Neural-network predictions.

When the (100) surface of ZnGaON in Pca21 (from the bulk band edges) is calculated with ML-HSE, the ionisation energy is 6.6 eV. We ran ML-r²SCAN on the (100) surface plane of orthorhombic Na$_{4}$VO$_{4}$(OH) in Pnma, no. 62 (from the bulk band edges) and found that its ionisation energy is 5.3 eV. We ran ML-HSE on the (0001) surface of Si4Ge2Pt3O18 in P-3 (from the bulk band edges) and found that its ionisation energy is 9.3 eV. When a (21-1)-oriented monoclinic USnF$_{6}$ surface in P2/c, no. 13 (from the bulk band edges) is calculated with ML-r²SCAN, the ionisation energy is 6.0 eV. When a (102)-oriented tetragonal ZnInAs$_{3}$ surface in P-4, no. 81 (from the bulk band edges) is calculated with ML-HSE, the ionisation energy is 5.2 eV. We ran ML-HSE on a (331)-oriented cubic Cs$_{2}$SeH$_{6}$ surface in Fm-3m, no. 225 (from the bulk band edges) and found that its ionisation energy is 5.5 eV. When a (10-1)-oriented monoclinic Cu$_{2}$MoO$_{5}$ surface in C2/m, no. 12 (from the bulk band edges) is calculated with ML-HSE, the ionisation energy is 7.9 eV. We ran ML-r²SCAN on a (010)-oriented monoclinic Sr$_{3}$CuIrO$_{6}$ surface in C2/c, no. 15 (from the bulk band edges) and found that its ionisation energy is 2.4 eV. We ran ML-HSE on a (10-12)-oriented trigonal FeZrTeO$_{6}$ surface in P-31c, no. 163 (from the bulk band edges) and found that its ionisation energy is 6.5 eV. When the (031) surface of GaBiS3 in Pnma (from the bulk band edges) is calculated with ML-HSE, the ionisation energy is 6.6 eV. We ran ML-HSE on a (101)-oriented orthorhombic Ca$_{3}$Hf$_{2}$O$_{7}$ surface in Ccce, no. 68 (from the bulk band edges) and found that its ionisation energy is 6.3 eV. We ran ML-r²SCAN on the (20-1) surface plane of monoclinic Rb$_{2}$U$_{2}$O$_{7}$ (rubidium diuranate) in C2/m, no. 12 (from the bulk band edges) and found that its ionisation energy is 5.3 eV. When a (100)-oriented triclinic Lu$_{2}$OS$_{2}$ surface in P-1, no. 2 (from the bulk band edges) is calculated with ML-r²SCAN, the ionisation energy is 5.8 eV. When a (001)-oriented monoclinic GdGaO$_{4}$ surface in P2$_{1}$/c, no. 14 (from the bulk band edges) is calculated with ML-r²SCAN, the ionisation energy is 6.5 eV. We ran ML-r²SCAN+rVV10 on the (001) surface plane of orthorhombic SnS (tin(II) sulfide) in Cmcm, no. 63 (from the bulk band edges) and found that its ionisation energy is 4.8 eV. When a (101)-oriented monoclinic Mg$_{4}$MnO$_{5}$ surface in P2/c, no. 13 (from the bulk band edges) is calculated with ML-r²SCAN+U, the ionisation energy is 3.8 eV. When a (0001)-oriented trigonal InGeS$_{3}$ surface in P-31m, no. 162 (from the bulk band edges) is calculated with ML-r²SCAN+rVV10, the ionisation energy is 6.4 eV. We ran ML-HSE on a (110)-oriented monoclinic CsSc$_{3}$Bi$_{3}$Cl$_{19}$ surface in C2, no. 5 (from the bulk band edges) and found that its ionisation energy is 8.4 eV. We ran ML-r²SCAN+rVV10 on a (10-12)-oriented trigonal SrCd$_{2}$As$_{2}$ surface in P-3m1, no. 164 (from the bulk band edges) and found that its ionisation energy is 4.1 eV. We ran ML-r²SCAN on the (10-11) surface plane of rhombohedral LuBO$_{3}$ (lutetium borate) in R-3c, no. 167 (from the bulk band edges) and found that its ionisation energy is 6.7 eV. We ran ML-r²SCAN+rVV10 on a (110)-oriented triclinic (NO$_{2}$)W$_{2}$F$_{13}$ surface in P-1, no. 2 (from the bulk band edges) and found that its ionisation energy is 10.1 eV. We ran ML-HSE on the (111) surface of La2NbVO6 in P21/c (from the bulk band edges) and found that its ionisation energy is 3.5 eV. When a (010)-oriented orthorhombic Ba$_{3}$CaCu$_{4}$O$_{8}$ surface in Pmmm, no. 47 (from the bulk band edges) is calculated with ML-r²SCAN, the ionisation energy is 4.6 eV. We ran ML-r²SCAN on a (20-1)-oriented monoclinic C$_{18}$H$_{19}$N surface in C2, no. 5 (from the bulk band edges) and found that its ionisation energy is 5.2 eV. When a (31-1)-oriented monoclinic Rb$_{2}$Sc$_{2}$ZrTe$_{6}$ surface in C2/m, no. 12 (from the bulk band edges) is calculated with ML-r²SCAN, the ionisation energy is 4.5 eV. When a (100)-oriented monoclinic Bi$_{3}$InCr$_{2}$O$_{12}$ surface in C2/c, no. 15 (from the bulk band edges) is calculated with ML-r²SCAN, the ionisation energy is 7.3 eV. When the (01-12) surface plane of rhombohedral BaPdF$_{6}$ (barium hexafluoropalladate) in R-3m, no. 166 (from the bulk band edges) is calculated with ML-HSE, the ionisation energy is 10.1 eV. When a (01-18)-oriented rhombohedral Mn$_{4}$InO$_{3}$F$_{6}$ surface in R3m, no. 160 (from the bulk band edges) is calculated with ML-r²SCAN+U, the ionisation energy is 5.1 eV. We ran ML-r²SCAN on a (10-10)-oriented trigonal Rb$_{2}$IrF$_{6}$ surface in P-3m1, no. 164 (from the bulk band edges) and found that its ionisation energy is 4.8 eV. When the (010) surface of NaTbP2Te6 in P-1 (from the bulk band edges) is calculated with ML-HSE (remark: 4f levels left out), the ionisation energy is 5.5 eV. We ran ML-HSE on a (0001)-oriented hexagonal Be$_{2}$AlCN surface in P6$_{3}$/mmc, no. 194 (from the bulk band edges) and found that its ionisation energy is 4.1 eV. When a (011)-oriented orthorhombic SrLaAgTe$_{3}$ surface in Cmcm, no. 63 (from the bulk band edges) is calculated with ML-r²SCAN+rVV10, the ionisation energy is 5.5 eV.